Formula & Space group & Case & Functional & E$_{mig}$ [eV] \\
\hline
Al5As4P & I-4 & As migration by the vacancy mechanism, charge: 3, path: the easiest & ML-r2SCAN+rVV10 on a learned potential's paths & 1.97 \\